orthorhombic Cs₂PbCu(NO₂)₆ [Fmmm] by ML-DFT-r2SCAN (remark: without LO-TO splitting) => highest Γ-point phonon frequency 1433 cm⁻¹
monoclinic Mn(WO₄)₂ [C2/m] by ML-r²SCAN+U+rVV10 (remark: without LO-TO splitting) => highest Γ-point phonon frequency 1010 cm⁻¹
hexagonal AgAuSb₂O₄ [P-6m2] by ML-DFT-r2SCAN (remark: without LO-TO splitting) => highest Γ-point phonon frequency 660 cm⁻¹
monoclinic IF [P2₁/m] by ML-r²SCAN+rVV10 (remark: without LO-TO splitting) => highest Γ-point phonon frequency 379 cm⁻¹
orthorhombic Sn₂GeS₃ [Pmn2₁] by ML-DFT-r2SCAN (remark: without LO-TO splitting) => highest Γ-point phonon frequency 290 cm⁻¹
BiAl3Te6 [P-1] by ML-r²SCAN+rVV10 (remark: without LO-TO splitting) => highest Γ-point phonon frequency 382 cm⁻¹
monoclinic Li₃YF₆ (lithium yttrium fluoride) [P2₁/c] by ML-r²SCAN0 (remark: without LO-TO splitting) => highest Γ-point phonon frequency 573 cm⁻¹
cubic AgY₅S₈ (silver yttrium sulfide) [F-43m] by ML-DFT-r2SCAN (remark: without LO-TO splitting) => highest Γ-point phonon frequency 336 cm⁻¹
Sr2GeO4 [P21/c] by ML-DFT-HSE06 (remark: without LO-TO splitting) => highest Γ-point phonon frequency 811 cm⁻¹
Cs2NaNb3S3O6 [P-1] by ML-r²SCANh (remark: without LO-TO splitting) => highest Γ-point phonon frequency 925 cm⁻¹
Zn4P6N12S [I-43m] by ML-DFT-r2SCAN (remark: without LO-TO splitting) => highest Γ-point phonon frequency 1135 cm⁻¹
Y2Bi6Se9S3 [C2/m] by ML-r²SCAN+rVV10 (remark: without LO-TO splitting) => highest Γ-point phonon frequency 269 cm⁻¹
triclinic Lu₃ZnGe₇B₃O₂₄ [P-1] by ML-DFT-r2SCAN (remark: without LO-TO splitting) => highest Γ-point phonon frequency 1134 cm⁻¹
monoclinic BaMnV₂O₈ (barium manganese vanadium oxide) [C2/m] by ML-r²SCAN+U (remark: without LO-TO splitting) => highest Γ-point phonon frequency 966 cm⁻¹
triclinic MgP₂O₈ [P1] by ML-r²SCAN+rVV10 (remark: without LO-TO splitting) => highest Γ-point phonon frequency 1374 cm⁻¹
triclinic AgVSb₂Te₆ [P1] by ML-r²SCAN+rVV10 (remark: without LO-TO splitting) => highest Γ-point phonon frequency 221 cm⁻¹
monoclinic La₂YTa₂VO₁₂ [C2/c] by ML-HSEsol (remark: without LO-TO splitting) => highest Γ-point phonon frequency 898 cm⁻¹
trigonal Cr₂Al₃ intermetallic [P-3m1] by ML-DFT-r2SCAN (remark: without LO-TO splitting) => highest Γ-point phonon frequency 358 cm⁻¹
RbSc5S8 [C2/m] by ML-DFT-r2SCAN (remark: without LO-TO splitting) => highest Γ-point phonon frequency 381 cm⁻¹
monoclinic HfTa₂O₇ (hafnium tantalum oxide) [Cm] by ML-r²SCAN+rVV10 (remark: without LO-TO splitting) => highest Γ-point phonon frequency 926 cm⁻¹
orthorhombic BaSr₄HgTe₉ (barium strontium mercury telluride) [Pnma] by ML-r²SCAN+rVV10 (remark: without LO-TO splitting) => highest Γ-point phonon frequency 179 cm⁻¹
Sr2YAlS5 [P21/m] by ML-DFT-r2SCAN (remark: without LO-TO splitting) => highest Γ-point phonon frequency 504 cm⁻¹
PdCu [Pm-3m] by ML-DFT-r2SCAN (remark: without LO-TO splitting) => highest Γ-point phonon frequency 212 cm⁻¹
triclinic Ag₆Sn₃Bi₂Te₄Se₈ [P-1] by ML-r²SCAN+rVV10 (remark: without LO-TO splitting) => highest Γ-point phonon frequency 214 cm⁻¹
orthorhombic KNa₂ScO₃ (potassium sodium scandium oxide) [Pmmn] by ML-DFT-r2SCAN (remark: without LO-TO splitting) => highest Γ-point phonon frequency 653 cm⁻¹
tetragonal Ca₂SiO₄ [P4₂/mbc] by ML-DFT-r2SCAN (remark: without LO-TO splitting) => highest Γ-point phonon frequency 908 cm⁻¹
RaGe6O13 [P-1] by ML-r²SCANh (remark: without LO-TO splitting) => highest Γ-point phonon frequency 925 cm⁻¹
hexagonal ZrFe₆Ge₆ (zirconium iron germanide) [P6/mmm] by ML-DFT-r2SCAN (remark: without LO-TO splitting) => highest Γ-point phonon frequency 323 cm⁻¹
Na3SbO [Cmc21] by ML-DFT-HSE06 (remark: without LO-TO splitting) => highest Γ-point phonon frequency 568 cm⁻¹
Sr3HfRh2O8 [F-43m] by ML-DFT-r2SCAN (remark: without LO-TO splitting) => highest Γ-point phonon frequency 750 cm⁻¹
cubic TiMnIrSn intermetallic [F-43m] by ML-DFT-r2SCAN (remark: without LO-TO splitting) => highest Γ-point phonon frequency 227 cm⁻¹
TiP2O6F2 [P-3] by ML-r²SCAN+U+rVV10 (remark: without LO-TO splitting) => highest Γ-point phonon frequency 1182 cm⁻¹